Predictions of a model fitted to DFT for possibly hypothetical materials (not calculations)

ML-DFT (r2SCAN) run on Co5La2Ca2Si4Ge (Pm) finished: predicted band gap = 0.00 eV
ML-r2SCAN+rVV10 run on Ga6In8ZnSiP16 (P-4) finished: predicted band gap = 1.48 eV
ML-DFT (r2SCAN) run on Zn5Ir (Cmmm) finished: predicted band gap = 0.00 eV
ML-DFT (r2SCAN) run on IrFe2Si2 (C2/m) finished: predicted band gap = 0.00 eV
ML-DFT (r2SCAN) run on Sn2Al2Y3 (Immm) finished: predicted band gap = 0.00 eV
ML-DFT (r2SCAN) run on Ti3O2CuGaAl2 (Amm2) finished: predicted band gap = 0.00 eV
ML-DFT (r2SCAN) run on IrAc2Cs3F12 (P21/c) finished: predicted band gap = 2.96 eV
ML-DFT (r2SCAN) run on VTiGdN4 (Pbca) finished: predicted band gap = 1.31 eV
ML-r2SCAN+rVV10 run on Sc3GeTe2 (P-3m1) finished: predicted band gap = 0.00 eV
ML-DFT (r2SCAN) run on PdNiSb (F-43m) finished: predicted band gap = 0.00 eV
ML-r2SCAN+rVV10 run on CsCd2Br7 (P-43m) finished: predicted band gap = 1.29 eV
ML-r2SCAN+rVV10 run on N3H13S2O8 (C2) finished: predicted band gap = 5.88 eV